Neural-network predictions for real and hypothetical materials (not first-principles results)

Compound & Symmetry & Theory & Spin-splitting energy ΔE (VB) [meV] \\
\hline
CsZnYTe₃ & Cmcm & ML-r²SCAN + spin-orbit coupling & 0.00 \\
KSrInTe₃ & Cmcm & ML-r²SCAN + spin-orbit coupling & 0.00 \\
Rb₂FBr & R3̄m & ML-r²SCAN + spin-orbit coupling & 0.00 \\
Cs₂Zr(PO₄)₂ & P3̄ & ML-r²SCAN + spin-orbit coupling & 0.00 \\
Li₂TlZn₂F₇ & I4/mmm & ML-r²SCAN + spin-orbit coupling & 0.00 \\
Ta₄Cd₈GeO₂₀ & P2₁/c & ML-r²SCAN + spin-orbit coupling & 0.00 \\
Hg3PS4Br & P63mc & ML-r²SCAN + spin-orbit coupling & 8.26 \\
YBiCl₆ & C2 & ML-r²SCAN + spin-orbit coupling & 19.30 \\
CsLiPbO₃ & Cc & ML-r²SCAN + spin-orbit coupling & 6.58 \\
CuPdAu₄F₁₆ & C2 & ML-r²SCAN + spin-orbit coupling & 14.87 \\
Ba2O(OH)2 & P-3m1 & ML-r²SCAN + spin-orbit coupling & 0.00 \\
SnAlF₄ & Cmcm & ML-r²SCAN + spin-orbit coupling & 0.00 \\
C₂₂H₁₈N₄O₂ & P1̄ & ML-r²SCAN + spin-orbit coupling & 0.00 \\
CsRb₂Ca₂Cl₇ & I4/mmm & ML-r²SCAN + spin-orbit coupling & 0.00 \\
ordered Sn₀.₁₂₅Si₀.₈₇₅ & P4̄3m & ML-r²SCAN + spin-orbit coupling & 0.02 \\
ScHI₂ & P3₁ & ML-r²SCAN + spin-orbit coupling & 40.98 \\
BaAlVO₅ & C2/c & ML-r²SCAN + spin-orbit coupling & 0.00 \\
ordered Ba₀.₈Ca₀.₂Se & R3̄m & ML-r²SCAN + spin-orbit coupling & 0.00 \\
C₄H₅N₃ & C2/c & ML-r²SCAN + spin-orbit coupling & 0.00 \\
SrY₂F₈ & Pm & ML-r²SCAN + spin-orbit coupling & 0.86 \\
Er₂SnS₅ & Pmn2₁ & ML-r²SCAN + spin-orbit coupling & 0.19 \\
RbLa₂SbO₆ & C2/m & ML-r²SCAN + spin-orbit coupling & 0.00 \\
Na₂(CH₃)₂B₁₂H₁₂ & P3̄m1 & ML-r²SCAN + spin-orbit coupling & 0.00 \\
HgV₂O₂F₈ & P1̄ & ML-r²SCAN + spin-orbit coupling & 0.00 \\
Cs₄AgI₃ & Cmmm & ML-r²SCAN + spin-orbit coupling & 0.00 \\
In₁₄H₂₀N₂O₃F & P1̄ & ML-r²SCAN + spin-orbit coupling & 0.00 \\
TlGePH2 & Cm & ML-r²SCAN + spin-orbit coupling & 6.13 \\
TiNb3O6 & R-3 & ML-r²SCAN + spin-orbit coupling & 0.00 \\
Dy2MgAg2Te3Se2 & Cmm2 & ML-r²SCAN + spin-orbit coupling & 0.07 \\
HgCo₂S₄ & Fd3̄m & ML-r²SCAN + spin-orbit coupling & 0.00 \\
C₁₆H₁₁BrO & P4̄3n & ML-r²SCAN + spin-orbit coupling & 0.00 \\
Ca3(BO3)P & Pbcm & ML-r²SCAN + spin-orbit coupling & 0.00 \\